According to ML-r²SCAN, the (01-15) surface plane of Hf5Sc2CsN8 [R-3m] has a surface energy σ of 1.3 J/m2.
According to ML-r²SCAN, amorphous SiO2/HfO2 with an oxide layer of 75% Ta and 25% Ra (remark: a learned potential made the glass; this method failed a lab check; the HfO2 is largely crystalline) has a ΔVT of -0.56 V.